Estimates for ideal, clean interfaces

ML-r²SCAN+rVV10 predicts that Fe (111) [Im-3m] with a Nb3Pt (111) [Pm-3n] overlayer has a work of separation W_sep of 5.5 J/m².
ML-r²SCAN+rVV10 gives Pm-3m TiRu(111) on P63/mmc Na3As(0001) (remark: this method failed a lab check: work of separation) a work of separation W_sep of 1.4 J/m².
ML-r²SCAN+rVV10 gives Pt5Se4 (001) [P21/c] with a PdGa (100) [P213] overlayer a work of separation W_sep of 1.5 J/m².
ML-r²SCAN+rVV10 predicts that Li (100) [Im-3m] with an Y5Si3 (10-10) [P63/mcm] overlayer has a work of separation W_sep of 1.5 J/m².
ML-r²SCAN+rVV10 gives LaAlO3 (10-14) [R-3c] with a DyCl3 (021) [Cmcm] overlayer a work of separation W_sep of 0.8 J/m².
ML-r²SCAN+rVV10 gives BN (0001) [P63/mmc] with a PbF4 (001) [I4/mmm] overlayer a work of separation W_sep of 0.4 J/m².
ML-r²SCAN+rVV10 gives BaWO4 (001) [I41/a] with a PbI2 (0001) [P63mc] overlayer a work of separation W_sep of 0.3 J/m².
ML-r²SCAN+rVV10 predicts that Rb2Se (110) [Fm-3m] with a Cu3NbS4 (110) [P-43m] overlayer has a work of separation W_sep of 1.1 J/m².
ML-r²SCAN+rVV10 gives Cmce CoGe2(111) on Fm-3m ScSb(100) a work of separation W_sep of 1.2 J/m².
ML-r²SCAN+rVV10 gives Pnma Ca3AsN(100) on R-3m RbLaS2(10-14) a work of separation W_sep of 0.5 J/m².
ML-r²SCAN+rVV10 gives I-42d CuBS2(110) on C2/m Al2O3(100) a work of separation W_sep of 0.3 J/m².
ML-r²SCAN+rVV10 gives Sr3SnO (100) [Pm-3m] with a Nb2B3 (010) [Cmcm] overlayer a work of separation W_sep of 1.9 J/m².
ML-r²SCAN+rVV10 predicts that MgBr2 (0001) [P-3m1] with a HoHg (111) [Pm-3m] overlayer (remark: this method failed a lab check: work of separation) has a work of separation W_sep of 0.6 J/m².
ML-r²SCAN+rVV10 gives Pm-3n V3Si(110) on Fm-3m TiC(100) a work of separation W_sep of 3.8 J/m².
ML-r²SCAN+rVV10 predicts that Pmmn RuB2(110) on Cmc21 Sr2Nb2O7(010) (remark: this method failed a lab check: work of separation) has a work of separation W_sep of 1.3 J/m².
ML-r²SCAN+rVV10 gives TeO3 (0001) [R-3c] with a Ta2Si (112) [I4/mcm] overlayer (remark: this method failed a lab check: work of separation) a work of separation W_sep of 7.3 J/m².
ML-r²SCAN+rVV10 gives CaF2 (111) [Fm-3m] with a LaGa2 (0001) [P6/mmm] overlayer (remark: this method failed a lab check: work of separation) a work of separation W_sep of 0.6 J/m².
ML-r²SCAN+rVV10 predicts that MgH2 (110) [P42/mnm] with a MgSe2 (110) [Pa-3] overlayer has a work of separation W_sep of 1 J/m².
ML-r²SCAN+rVV10 gives CaCO3 (0001) [R-3c] with a La (111) [Fm-3m] overlayer (remark: this method failed a lab check: work of separation) a work of separation W_sep of 0.9 J/m².
ML-r²SCAN+rVV10 predicts that Cu3Au (111) bonded to Pd2Si (11−21) (remark: this method has passed no lab check, and failed one on pairs that react) has a work of separation W_sep of 2.8 J/m².
ML-r²SCAN+rVV10 gives Bi2O3 (010) [P21/c] with a TaN (10-11) [P-62m] overlayer (remark: this method failed a lab check: work of separation) a work of separation W_sep of 1.4 J/m².
ML-r²SCAN+rVV10 predicts that Ir (111) [Fm-3m] with a NbB2 (11-20) [P6/mmm] overlayer has a work of separation W_sep of 4.7 J/m².
ML-r²SCAN+rVV10 gives Sr2PdO3 (001) [Immm] with a TiGa3 (101) [I4/mmm] overlayer (remark: this method failed a lab check: work of separation) a work of separation W_sep of 0.9 J/m².
ML-r²SCAN+rVV10 gives Au (001) bonded to Sn-ended Zr2SnC (0001) (remark: this method has passed no lab check, and failed one on pairs that react) a work of separation W_sep of 2.4 J/m².
ML-r²SCAN+rVV10 gives TaB (010) [Cmcm] with a ThP (100) [Fm-3m] overlayer a work of separation W_sep of 3 J/m².
ML-r²SCAN+rVV10 gives Fd-3m ZrW2(110) on I-42d AgAlTe2(110) (remark: this method failed a lab check: work of separation) a work of separation W_sep of 2.4 J/m².
ML-r²SCAN+rVV10 predicts that CaSc2O4 (001) [Pnma] with a TiW (100) [Fd-3m] [bcc (100)] overlayer (remark: this method failed a lab check: work of separation) has a work of separation W_sep of 2.3 J/m².
ML-r²SCAN+rVV10 predicts that Pm-3m TmAu(111) on Im-3m Fe(100) has a work of separation W_sep of 2.8 J/m².
ML-r²SCAN+rVV10 predicts that YAlO3 (110) [Pnma] with a MnPS3 (001) [C2/m] overlayer has a work of separation W_sep of 0.4 J/m².
ML-r²SCAN+rVV10 gives ZnSe (110) [F-43m] with a CaZrO3 (001) [Pnma] overlayer a work of separation W_sep of 1 J/m².
ML-r²SCAN+rVV10 gives RbYS2 (11-20) [R-3m] with a NiAs (10-11) [P63/mmc] overlayer (remark: this method failed a lab check: work of separation) a work of separation W_sep of 1.1 J/m².
ML-r²SCAN+rVV10 predicts that OsP2 (001) [Pnnm] with a SrMg (110) [Pm-3m] overlayer (remark: this method failed a lab check: work of separation) has a work of separation W_sep of 2.5 J/m².